Estimates from a network trained on simulations:

Crystal & Symmetry & Theory & E$_g$ (r2SCAN, no SOC) [eV] \\
\hline
monoclinic MgSeO$_4$ & P2$_1$/c, monoclinic & ML-r2SCAN meta-GGA & 4.21 \\
hexagonal Bi$_3$YPbSi$_3$O$_{13}$ & P6$_3$, hexagonal & ML-r2SCAN meta-GGA & 4.07 \\
Sr(NO3)2 & Pa-3 & ML-r2SCAN meta-GGA & 4.31 \\
trigonal W$_2$LuCsO$_8$ & P-3m1, trigonal & ML-r2SCAN meta-GGA & 5.19 \\
orthorhombic PbAlLi$_3$O$_5$ & Pna2$_1$, orthorhombic & ML-r2SCAN meta-GGA & 2.19 \\
monoclinic PtScMgLuO$_6$ & P2$_1$/c, monoclinic & ML-r2SCAN meta-GGA & 2.65 \\
monoclinic TiLiKTe$_3$ & C2/c, monoclinic & ML-r2SCAN meta-GGA & 0.48 \\
monoclinic GaCuTeO & Cc, monoclinic & ML-r2SCAN meta-GGA & 0.56 \\
monoclinic CuSiNOF$_7$ & P2, monoclinic & ML-r2SCAN meta-GGA & 1.57 \\
K$_2$ZnAs$_4$O$_{12}$ & Cc & ML-r2SCAN meta-GGA & 3.56 \\
triclinic GaAl$_2$Cs$_9$As$_6$ & P-1, triclinic & ML-r2SCAN meta-GGA & 1.15 \\
trigonal MgSrBaS$_3$ & P3m1, trigonal & ML-r2SCAN meta-GGA & 2.63 \\
trigonal Sn$_2$Bi$_2$Te$_5$ & P-3m1, trigonal & ML-r2SCAN meta-GGA & 0.49 \\
triclinic C$_{17}$H$_{12}$Cl$_2$N$_2$O$_2$Pd & P-1, triclinic & ML-r2SCAN meta-GGA & 1.90 \\
monoclinic TcNiO$_4$Cl & C2/m, monoclinic & ML-r2SCAN meta-GGA & 1.94 \\
tetragonal TlNa$_7$Cl$_8$ & P4/mmm, tetragonal & ML-r2SCAN meta-GGA & 3.67 \\